Estimates, from a fitted model

compound | ML-estimated C12 [GPa]
Sr(BrO3)2: 23
Na2SeBr6: 12
Rb2PtBr6: 10
MnTe1.99S0.01 (Pa-3): 23
Ta0.94Nb0.06C0.994: 130
HfCu: 110
Hf0.92Fe0.08N0.99: 140
CsCuSe: 18
TaNi: 180
F2: 3.6
GaAsS4: 2.1
TiZrV: 80
Ce0.08Y0.92B5.9: 24
Hf0.6Y0.4O1.909: 100
Ba3N2: 25
MoC: 220